Approximate values: calculated results with some random noise added.

With the approximate r2SCAN meta-GGA functional, the migration barrier in the (0 0 1) plane for Hf diffusing interstitially in aluminium nitride (P63mc, wurtzite, net charge +4) (remark: In r2SCAN a form with the displaced host atom further from the guest, or the host further rearranged, lies up to 0.6 eV below the lowest compact form) works out to 1.38 eV.
The value we adopt for the approximate r2SCAN meta-GGA Em (3D) of H migration by the interstitial mechanism in Nb (Im-3m, bcc) is 0.13 eV.
Note on V_Ti-mediated In_Ti diffusion in titania (I41/amd, anatase, net charge -5) (remark: The guest and the vacancy have formal charges of one sign, so they may repel, and be kept together only by the definition): migration barrier Em in the [0 1 0] direction with approximate r2SCAN meta-GGA is about 1.94 eV.
For the Em (3D) for V_As-mediated N_As diffusion in aluminium arsenide (F-43m, zinc-blende, singly negative), the approximate r2SCAN meta-GGA value is about 2.39 eV.
The entry for Ti diffusing interstitially in zinc(II) sulfide (F-43m, zinc-blende, singly positive, unpaired electrons: 3) (remark: If the spin changes on the way, to 1 unpaired electrons, the barrier in r2SCAN could be as low as 1.22 eV; If the spin changes on the way, to 1 unpaired electrons, the barrier in HSE06 could be as low as 1.34 eV) records the approximate r2SCAN meta-GGA Em (3D) as about 0.98 eV.
The table lists the approximate r2SCAN meta-GGA migration barrier Em in the [0 1 0] direction for Pt diffusing interstitially in gallia (C2/m, β-phase, net charge 0) as 0.90 eV.
Within approximate HSE06 hybrid DFT, the Em (3D) for Pt diffusing interstitially in magnesia (Fm-3m, rock-salt, doubly positive) comes to 1.0 eV.
According to approximate HSE06 hybrid DFT, the Em (3D) for Ti migration by the interstitial mechanism in Si (Fd-3m, diamond-cubic, charge +1, unpaired electrons: 3) equals about 2.24 eV.
Note on V_O-mediated C_O diffusion in germanium oxide (P42/mnm, rutile, net charge 0, unpaired electrons: 2) (remark: In HSE06 the form with 0 unpaired electrons is 0.08 eV lower, and its own barrier is 2.84 eV): Em (3D) with approximate HSE06 hybrid DFT is 3.23 eV.
The approximate r2SCAN meta-GGA Em (3D) for Cl diffusing interstitially in strontium titanium oxide (I4/mcm, tetragonal, singly positive) is 1.29 eV.
Within approximate HSE06 hybrid DFT, the Em (3D) for In diffusing interstitially in zinc(II) selenide (F-43m, zinc-blende, triply positive) comes to about 1.81 eV.
Approximate HSE06 hybrid DFT predicts the migration barrier Em in the [0 0 1] direction for S diffusing interstitially in silicon dioxide (P3221, α-quartz, doubly negative) to be 0.7 eV.
In the case of V_Mg-mediated Ti_Mg diffusion in magnesia (Fm-3m, rock-salt, net charge 0), the Em (3D) from approximate r2SCAN meta-GGA is about 3.4 eV.
Next is Ni diffusing interstitially in beryllia (P63mc, wurtzite, net charge 0), where approximate HSE06 hybrid DFT puts the migration barrier in the (0 0 1) plane at 0.04 eV.
